{"formula": "Ir₂RhMg", "sg": "Imm2, no. 44", "xc": "ML-r²SCAN", "plasma frequency ω_p [eV]": 5.86}
{"formula": "amorphous Ca0.9B0.1O1.05 on 4H-SiC", "xc": "ML-r²SCAN with hybrid band edges", "remark": "a learned potential made the glass; this method failed a lab check", "CBO (Ca₀.₉B₀.₁O₁.₀₅ − 4H-SiC) [eV]": -0.45}
{"formula": "GaSr₂SiP", "sg": "P2₁/m, no. 11", "case": "copper substitutional on gallium, optimal growth conditions for forming the defect", "xc": "ML-r²SCAN+rVV10 with HSE06 band edges", "remark": "further charges may be stable", "formation energy with the Fermi level at midgap [eV]": 1.13}
{"formula": "Sn₄AlS₆", "sg": "P1, no. 1", "xc": "ML-HSE06", "predicted band gap [eV]": 0.83}
{"formula": "V₂SnO₄(001)", "sg": "Imma, no. 74", "xc": "ML-r²SCAN+U", "surface energy γ [J/m2]": 0.81}
{"formula": "Mg₂GeO₄ (110)/SrY₂O₄ (001) heterojunction, lattice match 2", "xc": "ML-r²SCAN+rVV10 with HSE06 band edges", "VBO (Mg₂GeO₄ − SrY₂O₄) [eV]": -1.03}
{"formula": "Nb₃La₉C₂", "sg": "P3̄m1, no. 164", "xc": "ML-r²SCAN", "shear modulus of elasticity [GPa]": 17.3}
{"formula": "amorphous Ta67Si21Sr12 oxide", "xc": "ML-r²SCAN with HSE06's shift", "remark": "a learned potential made the glass; this method failed a lab check", "predicted band gap energy by the Tauc method [eV]": 4.84}